| Formula | Symmetry | System | Functional | Remark | Result |
|---|---|---|---|---|---|
| LiAc2CuO2Se2 | P-4m2 | - | ML-r²SCAN | - | formation enthalpy -2.45 eV per atom |
| Sc5HfC4 | C2/m | (001) surface | ML-r2SCAN+rVV10 | - | workfunction 3.05 eV |
| Ti2AlN on diamond(110) | - | - | ML-r²SCAN | - | specific interfacial energy 1.66 J m-2 |
| V4Ho4Cs2O17(213) | I41/a, tetragonal | - | ML-r²SCAN | 4f levels left out | valence band maximum below the vacuum level 6.03 eV |
| trigonal TiS2(0001) with an orthorhombic IrSi(101) overlayer | - | - | ML-r2SCAN+rVV10 | this method failed a lab check | work of separation W_sep 1.05 J m-2 |
| trigonal CaZn2P2(0001) grown on pyrochlore-type La2Zr2O7(110) | - | - | ML-r2SCAN+rVV10 with HSE06 band edges | - | valence band offset E_v(film) − E_v(substrate) 3.27 eV |
| RaS2O3·2H2O | P21/c, monoclinic | - | ML-r2SCAN+D4 | - | bulk modulus B 32.3 GPa |
| AlZn2Ag5 | Pbam, orthorhombic | - | ML-r²SCAN | - | G-modulus 28.4 GPa |